Estimated by a model fitted to DFT

With estimated HSE06, we obtain for Ti on Ga's site next to interstitial Be in α-GaN (remark: shallow levels aren't counted) an energy of the +3/+2 transition above the valence band top of 1.65 eV.
With ML-estimated HSE06, we obtain for Al on Y's site next to Ta on Y's site in C-type Y2O3 (remark: shallow levels aren't counted) a transition level above valence band (+1/0) of 4.84 eV.
With ML-HSE06, we obtain for N on S's site next to a vacancy of S in 2H-MoS2 (remark: shallow levels aren't counted) a position of the +1/0 level above the VBM of 0.25 eV.
With ML-estimated HSE06, we obtain for Be on In's site next to a vacancy of In in bixbyite In2O3 (remark: shallow levels aren't counted) an energy of the +2/+1 transition above the valence band top of 0.58 eV.
Calculations on W substituting for Si and Si on the C sublattice on neighbouring sites in 4H-SiC (space group P63mc) with ML-predicted HSE06 (remark: shallow levels aren't counted) yield a ε(+2/+1) referenced to the valence band edge of 1.26 eV.
Calculations on Y substituting for Hf and a single N interstitial on neighbouring sites in HfO2 (space group Pca21) with ML-estimated HSE06 (remark: shallow levels aren't counted) yield a ε(0/-2) − E_V of 2.78 eV.
With estimated HSE06, we obtain for substitutional As on the Si sublattice next to interstitial Na in diamond cubic Si (space group Fd-3m) (remark: shallow levels aren't counted) a (+2/0) level measured from the valence band maximum of 0.87 eV.
With ML-predicted HSE06, we obtain for the Mo-on-Al substitution with the Cl_N substitutional defect as its nearest neighbour in wurtzite AlN (space group P63mc) (remark: shallow levels aren't counted) a position of the +5/+4 level above the VBM of 0.12 eV.
With surrogate HSE06, we obtain for a complex of a C_O substitution and a vacant O site in rutile TiO2 (remark: shallow levels aren't counted) a location of ε(+2/0) above the valence band edge of 2.56 eV.
Calculations on the first-neighbour pair formed by the Cl-on-O substitution and the Fe interstitial in periclase (MgO) with surrogate HSE06 (remark: shallow levels aren't counted) yield a ε(+4/+3) − E_V of 0.89 eV.
Calculations on F substituting for O and a single Cu interstitial on neighbouring sites in alpha-quartz SiO2 (space group P3221) with ML-estimated HSE06 (remark: shallow levels aren't counted) yield a 0/-2 level, VBM-referenced of 7.12 eV.
With ML-predicted HSE06, we obtain for a nearest-neighbor pair of a carbon atom at an interstitial site and phosphorus at a silicon site in ZrSiO4 (space group I41/amd) (remark: shallow levels aren't counted) a +1/0 thermodynamic level (from VBM) of 4.08 eV.